Fm-3m AgCl(100) on P63/mmc GaSe(0001) | ML-r²SCAN+rVV10 with HSE06 band edges | valence band step from GaSe to AgCl: -0.26 eV
orthorhombic Ba$_2$ZnSb$_2$ (010) covered by orthorhombic AlGaN$_2$ (010) [wurtzite (10-10)] | ML-r²SCAN+rVV10 with HSE06 band edges | valence band step from Ba$_2$ZnSb$_2$ to AlGaN$_2$: -2.26 eV
tetragonal InGaSb$_2$ (100) [zincblende (110)] covered by trigonal SnS$_2$ (0001) | ML-r²SCAN+rVV10 with HSE06 band edges | valence band step from InGaSb$_2$ to SnS$_2$: -2.22 eV
half-Heusler DyNiSb (110) covered by α-Bi$_2$Ti$_4$O$_{11}$ (201) | ML-r²SCAN+rVV10 with HSE06 band edges (remark: 4f levels left out) | valence band step from DyNiSb to Bi$_2$Ti$_4$O$_{11}$: -3.05 eV
tetragonal Ba$_2$ZnN$_2$ (001) covered by α-CaF$_2$ (111) | ML-r²SCAN+rVV10 with HSE06 band edges | valence band step from Ba$_2$ZnN$_2$ to CaF$_2$: -7.25 eV
I4/mmm Ca4Sb2O(001) on P21/c LaTaO4(001), fit 2 | ML-r²SCAN+rVV10 with HSE06 band edges | valence band step from LaTaO$_4$ to Ca$_4$Sb$_2$O: 4.01 eV
cubic ZnTe (110) covered by cubic GaAs (110) | ML-r²SCAN+rVV10 with HSE06 band edges | valence band step from ZnTe to GaAs: 0.30 eV
cubic InP (111)B covered by orthorhombic InGaN$_2$ (100) [wurtzite (11-20)] | ML-r²SCAN+rVV10 with HSE06 band edges | valence band step from InP to InGaN$_2$: -0.27 eV
hexagonal ZnS (10-10) [4H polytype] covered by tetragonal KrF$_2$ (101) | ML-r²SCAN+rVV10 with HSE06 band edges | valence band step from ZnS to KrF$_2$: -2.16 eV
tetragonal YPO$_4$ (100) covered by rhombohedral NaTmS$_2$ (0001), lattice match 2 | ML-r²SCAN+rVV10 with HSE06 band edges (remark: 4f levels left out) | valence band step from YPO$_4$ to NaTmS$_2$: 4.81 eV
cubic BP (110) covered by cubic HfPdSn (110) | ML-r²SCAN+rVV10 with HSE06 band edges | valence band step from BP to HfPdSn: 0.40 eV
tetragonal Ga$_2$AsP (112) [zincblende (110)] covered by cubic AlAs (110) | ML-r²SCAN+rVV10 with HSE06 band edges | valence band step from Ga$_2$AsP to AlAs: -0.49 eV